| crystal | space group | method | refractive index |
|---|---|---|---|
| CuP3Si16Sn12 | P1 | ML-r2SCAN, of the electrons alone, at long wavelengths | 4.07 |
| CuSeO4 | P21/m | ML-r2SCAN and r2SCAN+rVV10 | 1.99 |
| Cd3Ga10HgO23Ti2 | P2/m | ML-DFT-HSE06 | 1.99 |
| NiO32Zn31 | Pm-3m | ML-DFT-HSE06 | 2.09 |
| Ag6F8Sr | R-3 | ML-DFT-r2SCAN | 1.86 |
| GeF4 | I4/mmm | ML-r2SCAN and r2SCAN+rVV10 | 1.505 |
| B3CuLaO7 | Pnma | ML-DFT-HSE06 | 1.83 |
| GeLiO5P | Pnma | ML-DFT-HSE06 | 1.69 |
| GdAl(BO3)2 | C2 | ML-DFT-r2SCAN | 1.80 |
| CuB4O7 | Cmcm | ML-HSE06, on the structure from r2SCAN+U, of the electrons alone, at long wavelengths | 1.80 |
| CaFeO6Re | P312 | ML-HSE06, on the structure from r2SCAN, of the electrons alone, at long wavelengths | 2.17 |
| La2FeSbO7 | Imma | ML-DFT-HSE06 | 2.10 |
| BaMnNa2O8Ti2 | P-3 | ML-r2SCAN+U and HSE06 | 2.00 |
| BaNa2O8Ta2Zn | P-3 | ML-DFT-HSE06 | 1.81 |
| C7H10N6O8S | P-1 | ML-DFT-r2SCAN | 1.73 |
| Gd2Ga4S9 | Pbam | ML-DFT-HSE06 | 2.42 |